Every entry in this file is a machine-learned estimate of what the listed functional would return, not a calculated or measured result. Some random noise has been added.

The work of adhesion (energy per area to part the interface into relaxed surfaces, leaving the impurity where the energy is lower) for the copper(001)/tantalum(V) nitride (110) (pseudobrookite type) boundary decorated with 8.0 atoms of Cl per square nanometre (remark: not checked against measurements), according to surrogate r2SCAN, is 0.2 J m-2.
For bismuth(0001) deposited over Cl at 2.50 monolayer coverage on gallium oxide (100) (β-gallia structure) (remark: this method failed a lab check: a work of adhesion's change between two substrates), the surrogate r²SCAN+rVV10 relaxed film-substrate work of separation is 0.4 J m-2.
[surrogate r²SCAN+rVV10] The relaxed adhesion energy (work per area to split the interface, minimized over which surface keeps the impurity) for bismuth(0001) bonded to molybdenum disilicide (101) (molybdenum disilicide type) with 4.6 atoms of C per square nanometre in between (remark: this method has passed no lab check, and failed one on pairs that react) is 0.83 J m-2.
If surrogate r²SCAN+rVV10 is used for an overlayer of indium(101) on molybdenum mononitride (0001) (δ-MoN type) with 11.5 N atoms per square nanometre at the buried interface (remark: this method has passed no lab check, and failed one on pairs that react), the resulting work of adhesion (energy per area to part the interface into relaxed surfaces, leaving the impurity where the energy is lower) is 0.5 J m-2.
In the case of the tantalum(110)/calcium fluoride (111) (fluorite type) stack with P at 3.1 atoms per nm² between the layers (remark: this method failed a lab check: a work of adhesion's change between two substrates), the interfacial work of separation (both surfaces relaxed, impurity retained by the one that binds it more strongly) from surrogate r²SCAN+rVV10 is 0.45 J m-2.
The surrogate HSE06 result for the pair binding energy for neutral defects (positive if bound) of a Mn–Mn defect pair (Mn_i–Mn_i) in diamond cubic silicon (Fd-3m, cubic) is about 1.58 eV.
Based on surrogate HSE06, the neutral-pair binding energy for a complex of one Ge atom in place of a host W atom and Sn occupying one W site at nearest-neighbour separation in ML tungsten diselenide is estimated at 1.4 eV.
